Estimates from a network trained on simulations for possibly hypothetical materials

We ran ML-HSE06 hybrid DFT on ScLiNpBr6 in No. 163 and found that its estimated band gap is 1.69 eV.
We ran ML-HSE06 hybrid DFT on SO3 in Pna21 and found that its estimated band gap is 7.33 eV.
When Tl2SnRu2SeCl12 in No. 9 is calculated with ML-HSE06 hybrid DFT, the estimated band gap is 1.68 eV.
When Ca3Sc6In4C9 in P-3m1 is calculated with ML-HSEsol, the estimated band gap is 0.00 eV.
When RbSr2CO3F5 in No. 7 is calculated with ML-HSE06 hybrid DFT, the estimated band gap is 6.80 eV.
When BiSi3 in No. 59 is calculated with ML-HSE06 hybrid DFT, the estimated band gap is 0.00 eV.
When Ca4V6P3O22 in No. 4 is calculated with ML-HSE06 hybrid DFT, the estimated band gap is 2.33 eV.
When ordered Cs2Rb0.25Na0.75P in No. 15 is calculated with ML-HSE06 hybrid DFT, the estimated band gap is 0.95 eV.
When YGd3Co4O12 in Im-3 is calculated with ML-HSE06 hybrid DFT, the estimated band gap is 3.22 eV.
When LaIrAs2 in No. 166 is calculated with ML-HSE06 hybrid DFT, the estimated band gap is 0.00 eV.
We ran ML-HSE06 hybrid DFT on Al2In6BF15 in No. 4 and found that its estimated band gap is 2.73 eV.
We ran ML-HSE06 hybrid DFT on Ca2MnWO6 in No. 146 and found that its estimated band gap is 3.24 eV.
When SrIn30Si32PdAu2 in No. 8 is calculated with ML-HSE06 hybrid DFT, the estimated band gap is 0.04 eV.
When Ge3O3N2 in No. 60 is calculated with ML-HSE06 hybrid DFT, the estimated band gap is 3.62 eV.
We ran ML-HSE06 hybrid DFT on Ba4Sr2V3Ga3Ag3 in No. 160 and found that its estimated band gap is 0.00 eV.
We ran ML-HSE06 hybrid DFT on Sc2GeIrSe4 in No. 2 and found that its estimated band gap is 0.10 eV.
We ran ML-GW (G0W0 from HSE06) on ordered AgIn0.5Ga0.5Se2 in No. 121 and found that its estimated band gap is 1.11 eV.
When Sr4YRuO8 in Cmmm is calculated with ML-HSE06 hybrid DFT, the estimated band gap is 2.72 eV.
When Ba5Ag2Sb in No. 140 is calculated with ML-HSE06 hybrid DFT, the estimated band gap is 0.00 eV.
We ran ML-HSE06 hybrid DFT on GaAl(H2S)BrCl5·H2O in No. 2 and found that its estimated band gap is 5.58 eV.
We ran an ML model of an optimally tuned hybrid with spin-orbit coupling on AgPS in No. 62 and found that its estimated band gap is 1.01 eV.
When HoTa3O9 in P21/m is calculated with ML-HSE06 hybrid DFT (remark: 4f levels left out), the estimated band gap is 4.93 eV.
We ran ML-HSE06+D3 on NaGeP in No. 160 and found that its estimated band gap is 1.22 eV.
We ran ML-HSE06 hybrid DFT on Ge2Se in Cm and found that its estimated band gap is 0.29 eV.
We ran ML-G0W0 with spin-orbit coupling on AgBa2BO4 in No. 121 and found that its estimated band gap is 3.45 eV.
When KGdCdTe3 in No. 6 is calculated with ML-HSE06 hybrid DFT, the estimated band gap is 2.08 eV.
When AlZnGa3Te6 in No. 140 is calculated with ML-HSE06 hybrid DFT, the estimated band gap is 0.60 eV.
We ran ML-HSE06 hybrid DFT on Tb10Ho5Se18 in No. 12 (remark: 4f levels left out) and found that its estimated band gap is 0.00 eV.
We ran ML-HSE06 hybrid DFT on Sr2CdMo3F24 in P422 and found that its estimated band gap is 4.64 eV.
We ran ML-G0W0 with spin-orbit coupling on C10H10O4 in No. 2 and found that its estimated band gap is 5.23 eV.
When ordered Na0.5Li0.5TiHF6 in No. 15 is calculated with ML-HSE06 hybrid DFT, the estimated band gap is 6.85 eV.
When ordered K0.25Rb1.75H2Cl3F in No. 42 is calculated with ML-HSE06 hybrid DFT, the estimated band gap is 6.44 eV.